The numbers that follow are not calculations or measurements: all are machine-learned estimates of what the specified method would give. Some random noise has been added.

Going by ML-predicted r2SCAN+rVV10, the interfacial work of separation for an overlayer of cobalt (0001) on Al-ended vanadium aluminum carbide (0001) with 9.9 carbon atoms per square nanometre at the buried interface (remark: this method has passed no lab check, and failed one on pairs that react) should be 2.4 J/m².
The work of separation after relaxation that ML-predicted DFT (r2SCAN) assigns to the interface between antimony (0001) and Mo-ended trimolybdenum silicide (001) containing 10.5 nitrogen atoms per square nanometre (remark: not checked against measurements) is 0.0 J/m².
Modelling zinc (0001) bonded to niobium monoboride (111) with carbon at an areal density of 7.3 nm^-2 in between (remark: not checked against measurements) with ML-predicted DFT (r2SCAN), one finds that the relaxed work of separation is about 1.3 J/m².
The ML-predicted DFT (r2SCAN) number for the work of separation after relaxation of the tungsten (110)-on-V-ended trivanadium silicide (001) interface carrying an amount of oxygen equivalent to 0.67 ML (remark: not checked against measurements) is 2.1 J/m².
As for gold (111) on tantalum disilicide (10-11) with 1.8 carbon atoms per square nanometre trapped beneath the film (remark: this method has passed no lab check, and failed one on pairs that react), the interfacial work of separation with ML-predicted r2SCAN+rVV10 comes out at 2.6 J/m².
Here the work of separation (relaxed separated slabs minus the joined interface, per unit area, with the impurity on its preferred side) for the platinum (001)/C54-structured titanium disilicide (001) boundary decorated with zirconium impurities at 1.1e15 cm⁻² (remark: not checked against measurements) is given by ML-predicted DFT (r2SCAN) as about 3.4 J/m².
Note that the ML-predicted DFT (r2SCAN) relaxed work of separation (impurity left on the energetically preferred surface) for WC-ended ditungsten carbide (110) coated with ruthenium aluminide (110), with silicon at 7.5 atoms per nm² at the boundary (remark: not checked against measurements) is 3.2 J/m².
Checked the ML-predicted DFT (r2SCAN) relaxed work of separation for the interface between iridium (111) and calcium tungstate (001) containing hydrogen at 0.38 monolayer coverage (remark: not checked against measurements) and got 0.1 J/m².
In the case of the nickel (111)/α-silicon nitride-structured silicon nitride (0001) junction incorporating a sheet density of 9.6e14 manganese atoms per cm² (remark: this method failed its lab check), the work of separation (relaxed separated slabs minus the joined interface, per unit area, with the impurity on its preferred side) from ML-predicted r2SCAN+rVV10 is 3.2 J/m².
